Machine-learning estimates, not calculations

Compound; Space group; System; Theory; Result
corundum (aluminum oxide); -; iron substituting for aluminum adjacent to an interstitial potassium atom; ML-predicted hybrid DFT (HSE06); binding energy Eb (energy cost of separating the pair) for Fermi energy at mid-gap 0.65 eV
4H-silicon carbide; -; boron substituting for carbon adjacent to tellurium substituting for silicon; ML-predicted hybrid DFT (HSE06); binding energy Eb (energy cost of separating the pair) for Fermi energy at the conduction band edge 0.81 eV
ordered Hf₀.₅Zr₀.₅O₂; #7; beryllium substituting for zirconium adjacent to gallium substituting for hafnium, ordered alloy structure; ML-estimated hybrid DFT (HSE06); binding energy Eb (energy cost of separating the pair) for Fermi energy at mid-gap 0.05 eV
silicon-I; -; substitutional gold atom adjacent to an interstitial chlorine atom; ML-estimated hybrid DFT (HSE06); binding energy Eb (energy cost of separating the pair) for (Au_Si–Clᵢ)⁰ from Au_Si⁻ + Clᵢ⁺ 1.25 eV